Estimates, from a fitted model

# ML-estimated thermal conductivity [W/(m K)]; ML-estimated compression modulus [GPa]; ML-estimated Debye temperature θ_D [K]; ML-estimated coefficient of thermal expansion [ppm/K]
Sn12Fe4La 5.7 82 272 16.2
KYCr2O8 3.59 59 342 14.7
CrNb4Te8 1.45 63 219 13.0
Cu3AlSr3As5 1.76 61 280 15.6
Al0.81In0.19As 12.6 71 349 4.8
Gd2.97Pb0.03Fe5O12 4.43 157 493 8.1
LuPd0.99Co0.01Sb 3.09 101 256 11.1
VSnTe3 0.95 36.6 168 14.0